All values below are estimates from a machine-learned model of what the named method would give, not calculations or measurements. Some random noise has been added.

For Nb(110)/LaScO3(010) (orthorhombic perovskite structure) with 4.6 atoms of F per square nanometre between film and substrate (remark: this method failed a lab check: a work of adhesion's change between two substrates), the relaxed adhesion energy (work per area to split the interface, minimized over which surface keeps the impurity) expected from surrogate r2SCAN+rVV10 is 2.2 J/m².
The pair binding energy for an empty Hf lattice site directly beside a single Au atom replacing Si in hafnon, HfSiO4 (remark: all defects neutral), according to surrogate HSE06, is 2.9 eV.
Property: total vacancy-dopant binding energy; system: the As2SV complex in Si (remark: all defects neutral); surrogate HSE06 value: 6.4 eV.
What does surrogate r2SCAN give for the interfacial segregation energy of HfN on Si(111) with a single Zr interstitial at the interface (remark: an idealized interface)? -1.45 eV.
Result for MgF2(101) (rutile structure) covered first with S at an areal density of 3.0 nm^-2 and then with CuPd(110) (remark: this method failed a lab check: a work of adhesion's change between two substrates), surrogate r2SCAN+rVV10 level, relaxed interfacial work of separation: 0.3 J/m2.
Surrogate r2SCAN work of separation (relaxed, with the impurity staying on whichever surface gives the lower energy) for the interface between Sn(100) and 4H-type SiC(11-20) containing 0.67 ML of O (remark: not checked against measurements): about 2.7 J/m2.
With exchange and correlation described by surrogate HSE06, the neutral binding energy (referenced to the two isolated neutral defects, positive if pairing is favoured) for the nearest-neighbour configuration of Bi on a host lattice site and interstitial C in Ge (Fd-3m) is 0.5 eV.
Our surrogate HSE06 estimate of the pair binding energy (energy of the isolated neutral defects minus that of the neutral pair) for Si with the Pd interstitial sitting right next to the Au_Si substitutional defect is 1.4 eV.
Density functional theory with surrogate r2SCAN+rVV10 puts the relaxed work of separation for the In(101)/TaN-ended Ta2N(-12-11) (ε-Fe2N structure) interface with an amount of B equivalent to 3/4 ML (remark: this method has passed no lab check, and failed one on pairs that react) at about 1.7 J/m2.
At the surrogate HSE06 level, the pair binding energy for an adsorbed Ta atom with Br occupying one Se site as its nearest neighbour in monolayer MoSe2 (remark: all defects neutral) is 2.3 eV.
In the surrogate HSE06 description of the nearest-neighbour configuration of Fe occupying one Si site and the Si monovacancy in zircon, ZrSiO4, the binding energy (energy released when two neutral defects form a neutral pair) is about 1.6 eV.
With the surrogate r2SCAN functional, the segregation energy (best interface site versus semiconductor bulk, negative values favour pile-up) for an extra Fe atom between lattice sites at the interface that Si(110) forms with HfGe2 (remark: an idealized interface) works out to -1.6 eV.
Density functional theory with surrogate r2SCAN puts the relaxed adhesion energy (work per area to split the interface, minimized over which surface keeps the impurity) for the Ni(111)/spinel-type MgGa2O4(001) stack with 1.4e15 B atoms per square centimetre between the layers (remark: not checked against measurements) at 1.4 J/m2.
With surrogate r2SCAN+rVV10, the film-substrate work of separation (including relaxation, with the impurity remaining on the surface where it is more stable) for α-cristobalite-type SiO2(101) covered first with B at a dose of 1.3e15 cm^-2 and then with Cu(001) (remark: this method failed a lab check: a work of adhesion's change between two substrates) is 0.6 J/m².
